Surrogate-model predictions for known or invented materials:

ML-r2SCAN+U run on triclinic ErFeCo₂Bi₂O₉ (P1) finished: vibrational free energy at 1000 K = -253 meV atom⁻¹
ML-r2SCAN+rVV10 run on monoclinic K₂SnSe₂S (P2₁/c) finished: vibrational free energy at 1000 K = -483 meV atom⁻¹
ML-r2SCAN+U run on monoclinic Cs₆Co₃Sb₃S₄O₈ (P2/c) finished: vibrational free energy at 1000 K = -395 meV atom⁻¹
ML-r2SCAN+U run on orthorhombic WSiO₄ (Cmmm) finished: vibrational free energy at 1000 K = -135 meV atom⁻¹
ML-r²SCAN run on orthorhombic Mg₅Zr₂Si₂H₂O₁₄ (Cmc2₁) finished: vibrational free energy at 1000 K = -131 meV atom⁻¹
ML-r²SCAN run on monoclinic K₃NaMo₂S₈ (C2/c) finished: vibrational free energy at 1000 K = -410 meV atom⁻¹
ML-r2SCAN+U run on Cu12CaO20 (C2) finished: vibrational free energy at 1000 K = -190 meV atom⁻¹
ML-r2SCAN+U run on trigonal NiGaVF₆ (P312) finished: vibrational free energy at 1000 K = -297 meV atom⁻¹
ML-r²SCAN run on monoclinic thallium metavanadate (C2/c) finished: vibrational free energy at 1000 K = -327 meV atom⁻¹
ML-r2SCAN+U run on orthorhombic copper(II) chromate (Cmcm) finished: vibrational free energy at 1000 K = -203 meV atom⁻¹
ML-r²SCAN run on EuLu4O7 (Pmn21) finished: vibrational free energy at 1000 K = -282 meV atom⁻¹
ML-r2SCAN+rVV10 run on trigonal MoTeSb (P-3m1) finished: vibrational free energy at 1000 K = -414 meV atom⁻¹